| crystal | symmetry | theory | estimated energy band gap [eV] |
|---|---|---|---|
| Mg2Cr3N5 | #166 | ML-DFT-r2SCAN | 0.00 |
| Ba3MnCl8 | #139 | ML-DFT-r2SCAN | 4.32 |